Estimates, from a fitted model

Columns: ML-estimated bandgap [eV]; ML-estimated volume per atom [Å³]; ML-estimated bulk modulus B [GPa]; ML-estimated Debye temperature [K]; ML-estimated low-frequency dielectric constant
AgAs0.6Sb0.4S2 = 1.9, 22.2, 27, 177, 24.2
K3La0.99Sm0.01P2O8 = 7.6, 14.81, 58, 396, 9.7
RbMgN = 1.6, 18.80, 43, 314, 12.2
Na1.2Ag0.8CrO4 = 1.9, 14.27, 43, 295, 8.6
CdYFO2 = 4.4, 13.98, 120, 366, 15.4
Pd4S3Se = 0.8, 17.72, 110, 259, 17.0
SiAs0.3Bi0.7 = 0.68, 25.7, 42, 206, 18.2
As5O2 = 1.7, 20.5, 26, 237, 13.5
CsNaCl2 = 7.9, 30.5, 19, 196, 6.8
Ba3BiBr3O3 = 3.4, 26.9, 31, 171, 12.1
Rb2Zn3Pb2S8 = 2.0, 25.9, 26, 195, 12.0
AlCu0.95Ag0.05Se2 = 2.7, 21.7, 73, 272, 8.3
FeBe2Hg2Se5 = 1.3, 21.7, 56, 206, 14.8
Al2ZnTe3.97S0.03 (space group I-4) = 2.4, 30.0, 37, 221, 9.9
LiYS2O8 = 7.8, 12.17, 67, 442, 7.5
Cu2Zn0.4Mg0.6O4 (space group No. 88) = 1.3, 10.16, 150, 482, 12.0
KPS2 = 2.6, 26.8, 15, 200, 8.3
Rb2Ga3CuSe6 = 1.7, 27.5, 31, 199, 9.0
Na2Pd3AsSe6 = 1.2, 22.8, 32, 180, 15.1
HgNaSbSe3 = 1.7, 27.0, 25, 146, 24.2
Cd4Ge4K10Se17 = 2.4, 28.9, 21, 180, 8.6
Cu2HgSnS3.8Te0.2 (space group I-42m) = 0.9, 21.5, 67, 236, 15.0
Na8La21As19Pb4S68 = 2.0, 24.1, 42, 245, 20.3
BaHgSnSe3.4S0.6 = 2.2, 30.4, 30, 164, 12.0
KYSe2 = 3.3, 28.6, 40, 256, 10.7
Tb4GaSbSe9 = 1.5, 24.6, 59, 229, 19.4
Sm2SnZnO6 = 4.4, 12.58, 160, 421, 18.1
Rb2Sn2Br3I3 = 1.7, 40.0, 15, 122, 19.0
SmGaSeS2 = 2.3, 23.3, 60, 259, 13.8
S0.1Te0.9 = 0.54, 32.4, 20, 150, 36.7
Zn4SiS6 = 3.6, 19.83, 60, 331, 9.0
Mn0.25Sn0.75S = 1.2, 23.3, 39, 225, 30.8